compound  space group  method  ω<sub>p</sub>,max [eV]
BaCdIn<sub>4</sub>  P6/mmm, no. 191  ML-DFT (r2SCAN)  6.20
CuIn<sub>2</sub>Pt  Cmcm, no. 63  ML-DFT (r2SCAN)  7.03
Fe3Co2Ir3  Pmmm  ML-DFT (r2SCAN)  5.14
CoCrIr<sub>6</sub>  P4/mmm, no. 123  ML-DFT (r2SCAN)  6.46
In<sub>4</sub>Mg<sub>7</sub>Sr<sub>3</sub>  C2/m, no. 12  ML-DFT (r2SCAN)  3.84
Pd<sub>2</sub>PtTa<sub>3</sub>  P4/mmm, no. 123  ML-DFT (r2SCAN)  6.39
NbSi<sub>4</sub>Ti<sub>5</sub>  P4/mmm, no. 123  ML-DFT (r2SCAN)  3.74
AsPSc<sub>4</sub>Te<sub>2</sub>  P2/m, no. 10  ML-r2SCAN+rVV10  3.90
Sm4CN  C2/m  ML-DFT (r2SCAN)  2.82
MnAl3Fe12Ni12  Imm2  ML-DFT (r2SCAN)  5.16
Al<sub>8</sub>Cu<sub>3</sub>Rh<sub>2</sub>Ta<sub>4</sub>  P4/mmm, no. 123  ML-DFT (r2SCAN)  3.66
ZrNi5Al7  Imm2  ML-DFT (r2SCAN)  3.33
Sr3Si8Ag2Pt  C2/m  ML-DFT (r2SCAN)  3.65
B<sub>6</sub>Ge<sub>3</sub>Mo<sub>2</sub>P<sub>3</sub>Pt<sub>18</sub>  P3m1, no. 156  ML-DFT (r2SCAN)  3.47
BCaGaMg  Amm2, no. 38  ML-DFT (r2SCAN)  5.88
Al<sub>2</sub>CrCu<sub>4</sub>Zn  P4/mmm, no. 123  ML-DFT (r2SCAN)  5.32
La<sub>2</sub>Si<sub>4</sub>Zr<sub>3</sub>  P2<sub>1</sub>/c, no. 14  ML-DFT (r2SCAN)  2.14
Co<sub>9</sub>FeNi<sub>2</sub>  P4/mmm, no. 123  ML-DFT (r2SCAN)  6.56
Ca<sub>3</sub>SrZn<sub>4</sub>  P4/mmm, no. 123  ML-DFT (r2SCAN)  5.50
Ba<sub>2</sub>Bi<sub>3</sub>NiPt<sub>4</sub>  P-4m2, no. 115  ML-DFT (r2SCAN)  3.69
Ag<sub>3</sub>Ga<sub>4</sub>Sr<sub>2</sub>Zn  P-4m2, no. 115  ML-DFT (r2SCAN)  6.04
BaCaLaZn  R-3m  ML-DFT (r2SCAN)  2.08
KSr<sub>2</sub>Zr  R-3m, no. 166  ML-DFT (r2SCAN)  2.07
TaAu4In  C2/m  ML-DFT (r2SCAN)  4.91